amorphous Fe0.41Al0.29Si0.18B0.12; ML-DFT-r2SCAN (remark: a learned potential made the glass); density (d) 5.14 g/cm³
amorphous Hf66Co34 oxynitride with 66% N; ML-r2SCAN+rVV10 (remark: a learned potential made the glass); density (d) 9.19 g/cm³
amorphous La0.64Al0.36O1.5; ML-r2SCAN+rVV10 (remark: a learned potential made the glass); density (d) 5.37 g/cm³
amorphous Zn0.74W0.23Si0.03O1.49; ML-r2SCAN+rVV10 (remark: a learned potential made the glass); density (d) 5.92 g/cm³
amorphous Ge0.75Al0.25O1.875; ML-r2SCAN+rVV10 (remark: a learned potential made the glass); density (d) 3.63 g/cm³
amorphous Ta0.51Al0.17Si0.32; ML-DFT-r2SCAN (remark: a learned potential made the glass); density (d) 10.84 g/cm³
amorphous Fe79Mg21 oxynitride with 16% N; ML-r2SCAN+rVV10 (remark: a learned potential made the glass); density (d) 4.77 g/cm³
amorphous Ge48Mo30Hf22 oxide; ML-r2SCAN+rVV10 (remark: a learned potential made the glass); density (d) 5.03 g/cm³
amorphous Fe0.49Ni0.33B0.18; ML-DFT-r2SCAN (remark: a learned potential made the glass); density (d) 7.80 g/cm³
amorphous Fe0.72Zr0.15Si0.13; ML-DFT-r2SCAN (remark: a learned potential made the glass); density (d) 7.07 g/cm³
amorphous Hf73Si27 oxynitride with 60% N; ML-r2SCAN+rVV10 (remark: a learned potential made the glass); density (d) 8.43 g/cm³
amorphous Ge0.54Te0.1Se0.36; ML-r2SCAN+rVV10 (remark: a learned potential made the glass); density (d) 4.98 g/cm³
amorphous Sn0.05Ge0.14Te0.81; ML-r2SCAN+rVV10 (remark: a learned potential made the glass); density (d) 5.62 g/cm³
amorphous Y0.56Zr0.44O1.72; ML-r2SCAN+rVV10 (remark: a learned potential made the glass); density (d) 5.30 g/cm³
amorphous Hf74Ta16Y10 oxide; ML-r2SCAN+rVV10 (remark: a learned potential made the glass); density (d) 8.91 g/cm³
amorphous Zr0.54Hf0.34Ti0.12O2; ML-r2SCAN+rVV10 (remark: a learned potential made the glass); density (d) 6.71 g/cm³
amorphous Sr36Hf33Ti22La9 oxide; ML-r2SCAN+rVV10 (remark: a learned potential made the glass); density (d) 6.04 g/cm³
amorphous In0.52Bi0.38Zn0.1O1.45; ML-r2SCAN+rVV10 (remark: a learned potential made the glass); density (d) 7.48 g/cm³
amorphous Fe0.78Co0.18N0.04; ML-DFT-r2SCAN (remark: a learned potential made the glass); density (d) 7.76 g/cm³
amorphous Ni56Nb27Al17 oxide; ML-r2SCAN+rVV10 (remark: a learned potential made the glass); density (d) 4.88 g/cm³
amorphous Co0.56Fe0.33La0.11; ML-DFT-r2SCAN (remark: a learned potential made the glass); density (d) 7.83 g/cm³
amorphous W0.71Ge0.18N0.11; ML-DFT-r2SCAN (remark: a learned potential made the glass); density (d) 15.70 g/cm³
amorphous Ta0.35Pb0.31Bi0.18Ti0.16O1.775; ML-r2SCAN+rVV10 (remark: a learned potential made the glass); density (d) 7.69 g/cm³
amorphous Ge16Te50P34; ML-r2SCAN+rVV10 (remark: a learned potential made the glass); density (d) 4.74 g/cm³
amorphous HfWOxNy (Hf:W = 68:32, O:N = 50:50); ML-r2SCAN+rVV10 (remark: a learned potential made the glass); density (d) 9.31 g/cm³
amorphous La0.68Al0.32O1.5; ML-r2SCAN+rVV10 (remark: a learned potential made the glass); density (d) 5.49 g/cm³
a-Si–W–La–Te–O (19.4 at.% Si, 5.5 at.% W, 5.5 at.% La, 1.9 at.% Te and 67.6 at.% O); ML-r2SCAN+rVV10 (remark: a learned potential made the glass); density (d) 3.97 g/cm³
amorphous Ga0.94As0.06; ML-r2SCAN+rVV10 (remark: a learned potential made the glass); density (d) 5.74 g/cm³
amorphous TiZnAlOxNy (Ti:Zn:Al = 79:17:4, O:N = 49:51); ML-r2SCAN+rVV10 (remark: a learned potential made the glass); density (d) 4.33 g/cm³
amorphous Hf77Ni14Lu9 oxide; ML-r2SCAN+rVV10 (remark: a learned potential made the glass); density (d) 9.25 g/cm³
amorphous GeSiLaOxNy (Ge:Si:La = 41:40:19, O:N = 82:18); ML-r2SCAN+rVV10 (remark: a learned potential made the glass); density (d) 4.15 g/cm³
amorphous Se25Zr20Te55; ML-r2SCAN+rVV10 (remark: a learned potential made the glass); density (d) 5.33 g/cm³